Surrogate-model predictions

antifluorite K2Te(111) with a hexagonal Si3N4(10-10) overlayer was studied in ML-estimated r²SCAN+rVV10, where its work of separation equals 1.26 J/m².

Fm-3m K2Te(111) on Fm-3m PbS(100) was studied in ML-estimated r²SCAN+rVV10, where its work of separation equals 0.31 J/m².

Within ML-estimated r²SCAN+rVV10, hexagonal MoSe2(0001) with an orthorhombic Hf3AlN(010) overlayer (remark: this method failed a lab check: work of separation) is found to have a work of separation of 1.73 J/m².

tetragonal PbTiO3(100) with a tetragonal Ir3Si(101) overlayer was studied in ML-estimated r²SCAN+rVV10 (remark: this method failed a lab check: work of separation), where its work of separation equals 1.79 J/m².

Within ML-estimated r²SCAN+rVV10, cubic CdSe(110) with a cubic RbHgF3(110) overlayer is found to have a work of separation of 0.92 J/m².

rhombohedral Sb(0001) with a rhombohedral Bi(01-15) overlayer was studied in ML-estimated r²SCAN+rVV10, where its work of separation equals 0.35 J/m².

rhombohedral Sb2Te2Se(0001) with a ferroelectric orthorhombic ZrO2(100) overlayer was studied in ML-estimated r²SCAN+rVV10, where its work of separation equals 0.32 J/m².

orthorhombic BaAu2P4(001) with an orthorhombic FeAl6(100) overlayer was studied in ML-estimated r²SCAN+rVV10 (remark: this method failed a lab check: work of separation), where its work of separation equals 1.96 J/m².

Within ML-estimated r²SCAN+rVV10, antiperovskite Sr3BiN(110) with a tetragonal CrO2(100) overlayer (remark: this method failed a lab check: work of separation) is found to have a work of separation of 1.99 J/m².

cubic YSb(100) with a 413 MAX phase AlTi4N3(0001) overlayer was studied in ML-estimated r²SCAN+rVV10, where its work of separation equals 2.5 J/m².

Within ML-estimated r²SCAN+rVV10, trigonal Ho2O2Se(01-11) with a tetragonal PdHg(101) overlayer (remark: this method failed a lab check: work of separation) is found to have a work of separation of 0.84 J/m².

Within ML-estimated r²SCAN+rVV10, orthorhombic AuSn4(010) with an orthorhombic Nb5B6(010) overlayer is found to have a work of separation of 2.96 J/m².

monoclinic NdS2(100) with an orthorhombic Y3Ge5(001) overlayer was studied in ML-estimated r²SCAN+rVV10 (remark: this method failed a lab check: work of separation), where its work of separation equals 1.02 J/m².

Within ML-estimated r²SCAN+rVV10, cubic Ge(100) with an orthorhombic SrRuO3(010) overlayer (remark: this method failed a lab check: work of separation) is found to have a work of separation of 2.16 J/m².

hexagonal Li3As(10-11) with an orthorhombic LaRh(010) overlayer was studied in ML-estimated r²SCAN+rVV10 (remark: this method failed a lab check: work of separation), where its work of separation equals 1.02 J/m².

the Pt3Sn(111)/C(001) (diamond structure) interface was studied in ML-estimated r²SCAN+rVV10 (remark: this method failed its lab check), where its work of separation equals 3.09 J/m².